Estimated by a model fitted to DFT

Crystal & Method & Remark & Work of separation [J m⁻²] \\
\hline
orthorhombic Cu$_{3}$Sn(001)/hexagonal SrAgP(10-10) interface & ML-estimated r2SCAN+rVV10 & this method failed a lab check: work of separation & 1.18 \\
fcc platinum(111)/trigonal magnesium chloride (0001) interface & ML-estimated r2SCAN+rVV10 & this method failed a lab check: work of separation & 0.37 \\
nickel(111)/beryllium aluminate (100) & ML-estimated r2SCAN+rVV10 & this method failed a lab check: a work of adhesion's change between two substrates & 1.8 \\
orthorhombic niobium monoboride (010)/tetragonal NaMgAs(101) interface & ML-estimated r2SCAN+rVV10 & this method failed a lab check: work of separation & 1.64 \\
tetragonal zirconium dihydride (101)/hexagonal YGa$_{2}$(10-11) interface & ML-estimated r2SCAN+rVV10 & - & 1.96 \\
hexagonal lanthanum(0001)/cubic sodium fluoride (100) interface & ML-estimated r2SCAN+rVV10 & this method failed a lab check: work of separation & 0.46 \\
indium(101)/rutile-type germanium dioxide (101) & ML-estimated r2SCAN+rVV10 & this method failed a lab check: a work of adhesion's change between two substrates & 1.26 \\
orthorhombic dicobalt silicide (001)/cubic LaCd(111) interface & ML-estimated r2SCAN+rVV10 & - & 2.91 \\
hexagonal dysprosium(0001)/α-MoB(001) interface & ML-estimated r2SCAN+rVV10 & - & 3.78 \\
tetragonal Mn$_{2}$Au(110)/hexagonal CaAgAs(10-10) interface & ML-estimated r2SCAN+rVV10 & this method failed a lab check: work of separation & 1.96 \\
hexagonal magnesium diboride (10-11)/trigonal CaO$_{2}$H$_{2}$(0001) interface & ML-estimated r2SCAN+rVV10 & this method failed a lab check: work of separation & 0.46 \\
Pm-3m HfRu(111) on R-3m Ba2NF(10-14) & ML-estimated r2SCAN+rVV10 & this method failed a lab check: work of separation & 1.94 \\
hexagonal tantalum disilicide (10-11)/cubic lanthanum dihydride (111) interface & ML-estimated r2SCAN+rVV10 & - & 2.15 \\
Pm-3m TmAu(100) on Pm-3m LuPd(110) & ML-estimated r2SCAN+rVV10 & - & 2.76 \\
silver(001)/tungsten monoboride (110) & ML-estimated r2SCAN+rVV10 & this method has passed no lab check, and failed one on pairs that react & 2.18 \\
cubic Laves phase PrPt$_{2}$(110)/orthorhombic Ca$_{3}$AsN(100) interface & ML-estimated r2SCAN+rVV10 & this method failed a lab check: work of separation & 1.92 \\
Pa-3 PtP2(110) on Fd-3m Si(100) & ML-estimated r2SCAN+rVV10 & - & 2.38 \\
Pm-3m HfIr3(110) on I4/m Ti5Se4(100) & ML-estimated r2SCAN+rVV10 & - & 3 \\
tetragonal niobium phosphide (001)/cubic ZrIr$_{3}$(100) interface & ML-estimated r2SCAN+rVV10 & - & 5.52 \\
tetragonal Zr$_{3}$Te(100)/cubic LaCd(100) interface & ML-estimated r2SCAN+rVV10 & - & 2.35 \\
cubic trivanadium silicide (110)/cubic lanthanum antimonide (100) interface & ML-estimated r2SCAN+rVV10 & - & 2.28 \\
rhodium(001)/lanthanum gallate (010) & ML-estimated r2SCAN+rVV10 & this method failed a lab check: a work of adhesion's change between two substrates & 2.4 \\
hexagonal nickel antimonide (10-10)/cubic cadmium fluoride (111) interface & ML-estimated r2SCAN+rVV10 & this method failed a lab check: work of separation & 0.32 \\
C15 HfMo$_{2}$(100)/spinel magnesium scandium sulfide (100) interface & ML-estimated r2SCAN+rVV10 & this method failed a lab check: work of separation & 2.89 \\